Surrogate-model predictions for possibly hypothetical materials.

Compound, Functional, Remark, Work of separation (WoS) [J/m2]
Ag(001) on NaCl(001) (rock salt structure), ML-r2SCAN+rVV10, this method failed a lab check, 0.38
W(110) on Ti-ended TiB2(0001) (aluminium diboride structure), ML-r2SCAN+rVV10, this method failed a lab check, 5.87